The (110) surface plane of WNd2N3 (Immm) was studied in ML-r²SCAN, where its work function equals 2.95 eV.
Within ML-r²SCAN+rVV10 with HSE06 band edges, Ag(001) on SiO2(101) (α-cristobalite structure) is found to have an electron barrier of 3.43 eV.
Within ML-r²SCAN, a neutral O vacancy in BiNb2O6 (Pnma) (O-rich) is found to have a defect formation energy of 4.14 eV.
Cd7HgSn8Sb16 (I-4) was studied in ML-HSEsol, where its predicted band gap equals 0.14 eV.